Surrogate-model predictions

Calculations on KN3(112) covered by DyCl3(010) with surrogate r2SCAN+rVV10 yield a work of separation (WoS) of 0.3 J m-2.
Calculations on La(111) deposited on TiSi-terminated Ti5Si3(0001) with surrogate r2SCAN+rVV10 (remark: this method has passed no lab check, and failed one on pairs that react) yield an interfacial cleavage energy of 2.6 J m-2.
With surrogate r2SCAN+rVV10, we obtain for Sr4P2O(001) covered by BaSnF6(01-12) a work of separation (WoS) of 0.8 J m-2.
Calculations on YbPd(110) covered by ThRh3(100) with surrogate r2SCAN+rVV10 yield a work of separation (WoS) of 3.4 J m-2.
Calculations on SrTl(111) covered by TiTe2(0001) with surrogate r2SCAN+rVV10 yield a work of separation (WoS) of 1 J m-2.
With surrogate r2SCAN+rVV10, we obtain for Tl(0001) deposited on Ta2Si(101) (remark: this method has passed no lab check, and failed one on pairs that react) an interfacial cleavage energy of 1.7 J m-2.
Calculations on LiF(100) covered by Sn(100) with surrogate r2SCAN+rVV10 (remark: this method failed a lab check: work of separation) yield a work of separation (WoS) of 0.3 J m-2.
Calculations on CaZn2As2(10-11) covered by Bi2Te2Se(0001) with surrogate r2SCAN+rVV10 yield a work of separation (WoS) of 0.4 J m-2.
With surrogate r2SCAN+rVV10, we obtain for CaTi2O4(001) covered by In(001) a work of separation (WoS) of 1.2 J m-2.
With surrogate r2SCAN+rVV10, we obtain for ZnCl2(110) covered by IrO2(110) (remark: this method failed a lab check: work of separation) a work of separation (WoS) of 1.1 J m-2.
With surrogate r2SCAN+rVV10, we obtain for P6/mmm YbSi2(10-11) on Pbam Ru5Si3(010) a work of separation (WoS) of 3.6 J m-2.
Calculations on LaCd(100) covered by ZrRu(111) with surrogate r2SCAN+rVV10 yield a work of separation (WoS) of 3.7 J m-2.